Surrogate-model predictions (not first-principles results)

[ML-HSE06] AlInAg2Te4 [I-4], Mg incorporated on the In sublattice (remark: further charges may be stable): transition level above valence band (0/-1) = 0.04 eV
[ML-HSE06] BaLaAuSeS2 [Cmcm], Zr on La's site (remark: further charges may be stable): transition level above valence band (+1/0) = 1.82 eV
[ML-r²SCAN with HSE06's shift] amorphous Cu75Si25 oxide (remark: a learned potential made the glass; this method failed a lab check): predicted Tauc gap = 3.59 eV
[ML-r²SCAN] B7AsO12 [C2/c]: formation energy = -2.37 eV/atom
[ML-r²SCAN+rVV10] a-Si31.6La6O43.1N19.4 (remark: a learned potential made the glass): density = 3.34 g/cm³
[ML-PBEsol] Al2PdTa3(0001) surface [P-3m1]: work function = 4.29 eV
[ML-r²SCAN+rVV10] amorphous Ta92Te8 oxide (remark: a learned potential made the glass): density = 7.33 g/cm³
[ML-r²SCAN+rVV10] NbCdO3Cl [P-3m1]: hole mass = 3.7 m_e
[ML-r²SCAN+rVV10 with HSE06 band edges] Pt(100) [Fm-3m] on top of La2O2Te(103) [I4/mmm] (remark: this method failed a lab check): electron barrier = 1.85 eV
[ML-r²SCAN on a learned potential's paths] AlZnAg [P-3m1], migration of the Al vacancy, path: the easiest: migration barrier = 0.61 eV
[ML-r²SCAN with HSE06's shift] a-Te-Se-Ge (25 at.% Se and 21 at.% Ge, balance Te) (remark: a learned potential made the glass; this method failed a lab check): predicted Tauc gap = 0.84 eV
[ML-r²SCAN] CdAg4Si2S7(001) surface [Cc]: surface energy = 0.31 J/m2